{"compound": "tetragonal Sr4Sc2PdCl2O8", "space_group": "P4/nmm", "method": "ML-HSE06", "total (electronic + ionic) dielectric constant": 21}
{"compound": "monoclinic Ag3Bi7S12", "space_group": "C2/m", "method": "ML-r2SCANh", "total (electronic + ionic) dielectric constant": 81}
{"compound": "triclinic Rb2Mn(SeO4)2·2H2O", "space_group": "P-1", "method": "ML-r2SCAN+U and HSE06", "total (electronic + ionic) dielectric constant": 6.2}
{"compound": "tetragonal Sr2CaMgMn2O8", "space_group": "I4mm", "method": "ML-r2SCAN+U and HSE06", "total (electronic + ionic) dielectric constant": 30}